Machine-learning estimates, not calculations

Nb(110) [Im3̄m]/GaSb(100) [F4̄3m] interface; ML-predicted r2SCAN+rVV10 (remark: this method failed a lab check: work of separation); work of separation 2.6 J/m²
Fm-3m PrH2(111) on Fm-3m NaCl(100); ML-predicted r2SCAN+rVV10 (remark: this method failed a lab check: work of separation); work of separation 0.2 J/m²
Nb(111) [Im3̄m]/NbRh₃(111) [Pm3̄m] interface; ML-predicted r2SCAN+rVV10; work of separation 4.3 J/m²
AuZn(110) [Pm3̄m]/WSi₂(101) [I4/mmm] interface; ML-predicted r2SCAN+rVV10; work of separation 2.3 J/m²
Co₂Si(001) [Pnma]/Nb(110) [Im3̄m] interface; ML-predicted r2SCAN+rVV10; work of separation 4.5 J/m²
KAlF₄(102) [P4/mbm]/BiVO₄(001) [Pbcn] interface; ML-predicted r2SCAN+rVV10; work of separation 0.5 J/m²
YSi₂(101̄1) [P6/mmm]/Mg(0001) [P6₃/mmc] interface; ML-predicted r2SCAN+rVV10; work of separation 1.4 J/m²
β-gallia-type Ga₂O₃(100) with a Pt(001) overlayer; ML-predicted r2SCAN+rVV10 (remark: this method failed a lab check: a work of adhesion's change between two substrates); work of separation 0.9 J/m²
TaMoN(001) [P4/nmm]/Ni₂In₃(011̄1) [P3̄m1] interface; ML-predicted r2SCAN+rVV10; work of separation 1.6 J/m²
RuTe₂(100) [Pa3̄]/KO(010) [Cmce] interface; ML-predicted r2SCAN+rVV10; work of separation 0.4 J/m²
Nb₃Pt(110) [Pm3̄n]/K₂PtCl₄(001) [P4/mmm] interface; ML-predicted r2SCAN+rVV10 (remark: this method failed a lab check: work of separation); work of separation 1.7 J/m²
P-421c Pd4Se(100) on P63/mmc Re(10-11); ML-predicted r2SCAN+rVV10; work of separation 5.1 J/m²
WC(101̄1) [P6̄m2]/Cu₃Al(021) [Pmmn] interface; ML-predicted r2SCAN+rVV10; work of separation 3.8 J/m²
ZrTe₂(0001) [P3̄m1]/Mg₃Sb₂(101̄1) [P3̄m1] interface; ML-predicted r2SCAN+rVV10 (remark: this method failed a lab check: work of separation); work of separation 0.4 J/m²
P-3m1 Ni2In3(0001) on I-42d CuPN2(100); ML-predicted r2SCAN+rVV10 (remark: this method failed a lab check: work of separation); work of separation 2.8 J/m²
ZnSnAs₂(100) [I4̄2d]/AlGaAs₂(100) [P4̄m2] [zincblende (110)] interface; ML-predicted r2SCAN+rVV10; work of separation 1.1 J/m²
BaNb₄O₆(100) [P4/mmm]/ZrNi₃(101̄0) [P6₃/mmc] interface; ML-predicted r2SCAN+rVV10; work of separation 3.3 J/m²
Sr₂Si(001) [Pnma]/KBrO₃(112̄0) [R3m] interface; ML-predicted r2SCAN+rVV10; work of separation 1.1 J/m²
LaCuO₂(011̄2) [R3̄m]/PbClF(001) [P4/nmm] interface; ML-predicted r2SCAN+rVV10; work of separation 0.4 J/m²
PrHg(110) [Pm3̄m]/CuGaS₂(110) [I4̄2d] interface; ML-predicted r2SCAN+rVV10 (remark: this method failed a lab check: work of separation); work of separation 1.8 J/m²
LaZn(110) [Pm3̄m]/Cr(110) [Im3̄m] interface; ML-predicted r2SCAN+rVV10; work of separation 2.7 J/m²
Ru(101̄0) [P6₃/mmc]/HfGeTe₄(010) [Cmc2₁] interface; ML-predicted r2SCAN+rVV10 (remark: this method failed a lab check: work of separation); work of separation 1.9 J/m²
BeSe(110) [F4̄3m]/RhF₃(011̄2) [R3̄c] interface; ML-predicted r2SCAN+rVV10; work of separation 1.7 J/m²
NbPd₃(101) [I4/mmm]/IrGe₄(101̄0) [P3₁21] interface; ML-predicted r2SCAN+rVV10; work of separation 3.7 J/m²